Predictions of a model fitted to DFT for real and hypothetical materials:

ML-r2SCAN run on rhombohedral Rh2AlSn4 (R-3m, No. 166) finished: interband ε2 (1.5 eV) = 19.7